{"formula": "SrLaAlSnO6", "sg": "Pc", "xc": "ML-HSE", "predicted bandgap energy [eV]": 5.31}
{"formula": "Be₆Co₁₅Ge₄H₅", "sg": "Pm", "xc": "ML-HSE", "predicted bandgap energy [eV]": 0.00}
{"formula": "Li₂BaGeSeS₃", "sg": "Cm", "xc": "ML-HSEsol", "predicted bandgap energy [eV]": 3.00}
{"formula": "ZnIn₂(AsO₃)₂", "sg": "P1̄", "xc": "ML-HSE", "predicted bandgap energy [eV]": 2.60}
{"formula": "Ra₈Ho₃LuHf₄H₄O₂₀", "sg": "P2₁", "xc": "ML-DD-RSH-CAM with spin-orbit coupling", "remark": "4f levels left out", "predicted bandgap energy [eV]": 6.01}
{"formula": "Ti₃Pd₄As₄", "sg": "I4̄2m", "xc": "ML-HSE", "predicted bandgap energy [eV]": 1.10}
{"formula": "CsNaWS₄", "sg": "I4̄", "xc": "ML-HSE06+D3", "predicted bandgap energy [eV]": 2.71}
{"formula": "CsRb₄NaRu₂O₈", "sg": "C2/c", "xc": "ML-HSE", "predicted bandgap energy [eV]": 2.07}
{"formula": "NaLa₄BiO₈", "sg": "Cmmm", "xc": "ML-HSE", "predicted bandgap energy [eV]": 3.05}
{"formula": "Sr₅Mn₂O₈", "sg": "Immm", "xc": "ML-HSE", "predicted bandgap energy [eV]": 2.80}
{"formula": "La₂ScB₃N₆", "sg": "P2₁/m", "xc": "ML-HSE", "predicted bandgap energy [eV]": 2.59}
{"formula": "CaSc₃₁O₃₂(O₂)₁₆", "sg": "Cm", "xc": "ML-HSE", "predicted bandgap energy [eV]": 1.72}
{"formula": "Na2PdRhF12", "sg": "P21", "xc": "ML-HSE", "predicted bandgap energy [eV]": 1.93}
{"formula": "CoSc₃N₄", "sg": "I4̄2m", "xc": "ML-HSE", "predicted bandgap energy [eV]": 1.03}
{"formula": "Ce3Np15Ge2O40", "sg": "P4", "xc": "ML-evGW0", "predicted bandgap energy [eV]": 1.72}
{"formula": "SnW₃O₈", "sg": "P3m1", "xc": "ML-HSE", "predicted bandgap energy [eV]": 2.00}
{"formula": "Li4U3O8(PO4)2", "sg": "P21/c", "xc": "ML-HSE", "predicted bandgap energy [eV]": 4.13}
{"formula": "BaEr₂Ta₃Fe₃Si₃O₂₂", "sg": "P1̄", "xc": "ML-HSE", "remark": "4f levels left out", "predicted bandgap energy [eV]": 3.90}
{"formula": "GeAs2Se3", "sg": "P41212", "xc": "ML-HSE", "predicted bandgap energy [eV]": 1.74}
{"formula": "CaAl₂Te₄", "sg": "I422", "xc": "ML-HSE", "predicted bandgap energy [eV]": 1.97}
{"formula": "Na2BeS2", "sg": "Ibam", "xc": "ML-DD-r²SCANH with spin-orbit coupling", "predicted bandgap energy [eV]": 5.79}
{"formula": "BaZnSbTe₄", "sg": "P2/c", "xc": "ML-HSE", "predicted bandgap energy [eV]": 0.05}
{"formula": "Cs₂NaCrP₂", "sg": "Ibam", "xc": "ML-HSE", "predicted bandgap energy [eV]": 0.11}
{"formula": "FrTl4Br5", "sg": "Immm", "xc": "ML-HSE", "predicted bandgap energy [eV]": 3.31}
{"formula": "Cs₂ZnO₂", "sg": "P3m1", "xc": "ML-HSE", "predicted bandgap energy [eV]": 3.29}
{"formula": "U3TaMn2S6O8", "sg": "P42nm", "xc": "ML-HSE", "predicted bandgap energy [eV]": 0.72}
{"formula": "C7H3N2O6Rb", "sg": "C2/c", "xc": "ML-HSE", "predicted bandgap energy [eV]": 3.23}
{"formula": "Ba₃Ag₆Sn₂GeTe₃Se₉", "sg": "P1̄", "xc": "ML-HSE06+D3", "predicted bandgap energy [eV]": 1.27}
{"formula": "Cd₄Zn₁₁HfSe₁₆", "sg": "I4̄2m", "xc": "ML-HSE", "predicted bandgap energy [eV]": 0.45}
{"formula": "LiAcO₂", "sg": "Pnma", "xc": "ML-HSE", "predicted bandgap energy [eV]": 4.98}
{"formula": "CsMo₂O₆", "sg": "Cmmm", "xc": "ML-HSE", "predicted bandgap energy [eV]": 0.00}
{"formula": "ZrFe₇Te₂I₁₆", "sg": "Imm2", "xc": "ML-HSE", "predicted bandgap energy [eV]": 1.82}